Machine-learning estimates for materials that may not exist

SbCl3 in Pnma
functional: ML-r2SCAN + spin-orbit coupling
conduction spin splitting coefficient α: 0.0000 eV Å

Cu4MgSe4 in I-42m, tetragonal
functional: ML-r²SCAN
largest atomic moment: 0.131 μB

TiCo4Zn3 in I4/mmm, tetragonal
functional: ML-r²SCAN
volume: 12.0 Å³/atom

film of hexagonal TiB2(10-11) on cubic PbTiO3(100)
functional: ML-r2SCAN+rVV10 with HSE06 band edges
remark: this method failed a lab check
hole barrier: 2.35 eV